# Output of a DFT surrogate for real and hypothetical materials (not first-principles results)

ML-r2SCAN run on LaInGe in R-3m finished: Re ε_r at 633 nm wavelength = 5.2
ML-r2SCAN run on AlAs₂Ca₂In in Amm2 finished: Young's modulus E = 85 GPa
ML-r2SCAN run on AuInLi in F-43m finished: interband part of Im ε(ω) at a photon energy of 1.25 eV = 16.0
ML-r2SCAN run on CeFO₄Sb in Pnma finished: double refraction = 0.155